ML-r²SCAN+rVV10 predicts that the (0001) surface of HgInPS (R3m) (from the bulk band edges) has a valence band maximum below the vacuum level of 5.40 eV.

ML-r²SCAN+rVV10 predicts that a (211)-oriented surface of SrSiP₂ (P4₁2₁2) (from the bulk band edges) has a valence band maximum below the vacuum level of 4.62 eV.

ML-HSE06 gives a (101̄)-oriented surface of KPO₂S (P1̄) (from the bulk band edges) a valence band maximum below the vacuum level of 6.47 eV.

ML-HSE06 gives the (001) surface of CuCrO4 (P-1) (from the bulk band edges) a valence band maximum below the vacuum level of 8.94 eV.